compound & space group & case & theory & remark & result \\
\hline
antimony & R-3m, rhombohedral & dilute-limit Al incorporation & ML-r2SCAN+rVV10 & - & heat of solution with respect to the pure elemental solute 0.3 eV \\
Fm-3m Pb(111) on P-3m1 CaMg2Sb2(0001) & - & - & ML-r2SCAN+rVV10 & this method failed a lab check & interfacial work of separation 0.7 J/m2 \\
YPt2(100) on cubic lead titanate (100) & - & - & ML-r2SCAN+rVV10 with HSE06 band edges & this method failed a lab check & Φ_Bn 0.2 eV \\
AgAlTe2 & P-4m2 & - & ML-r2SCAN+rVV10 & - & K_0 50 GPa \\
amorphous Ge23Sb31S37Te9 & - & - & an ML model of a learned potential & - & density 4.5 g/cm³ \\
ordered Sn0.125Ge0.875P2 & P2/m, monoclinic & - & ML-r²SCAN & - & average linear thermal expansivity at T = 300 K 9 ppm/°C \\
Ba2Na4Li3Dy3Se3 & P-1 & neutral Se vacancy, Se-rich & ML-r2SCAN+rVV10 & - & formation energy E_f 4.8 eV \\
Ti4NbC4 & I4/m & - & ML-r²SCAN & without LO-TO splitting & highest optical phonon frequency at Γ 701 1/cm \\
strontium hydride (100)/iron(111) interface & - & - & ML-r2SCAN+rVV10 & this method failed a lab check & interfacial work of separation 2.0 J/m2 \\
Ir(111) on Si3N4(10−10) (β-silicon nitride structure) & - & - & ML-r2SCAN+rVV10 & this method failed a lab check & interfacial work of separation 2.4 J/m2 \\
InTaO4 & P2/c & - & ML-r²SCAN & - & optical dielectric constant calculated with r2SCAN 4.5 \\
Pb5Ti5O14 (lead titanium oxide) & P1, triclinic & fluorine incorporated on the oxygen sublattice (F_{O}) & ML-HSE06 & further charges may be stable & transition level ε(0/+1) measured from the VBM 0.9 eV \\